{"formula": "Sc3Ni4Ge4", "sg": "Immm", "xc": "ML-r2SCAN meta-GGA", "intrinsic resistivity at 300 K [uOhm cm]": 36.5}
{"formula": "Pt9Te7", "sg": "R3m", "xc": "ML-r2SCAN meta-GGA", "intrinsic resistivity at 300 K [uOhm cm]": 30.8}
{"formula": "Nb5Ge5P2Ir6", "sg": "I41/a", "xc": "ML-DFT (PBEsol)", "intrinsic resistivity at 300 K [uOhm cm]": 106}
{"formula": "trigonal Ni5Ba", "sg": "P31m, no. 157", "xc": "ML-r2SCAN meta-GGA", "intrinsic resistivity at 300 K [uOhm cm]": 29.7}